At the ML model of a learned potential level, glassy Si₂₁.₂Ta₉.₄Mg₇.₂O₄₀.₄N₂₁.₈ shows a density (d) of 4.34 g/cm³.
According to an ML model of a learned potential, amorphous Ge12As9Ga8Se71 has a density (d) of 4.18 g/cm³.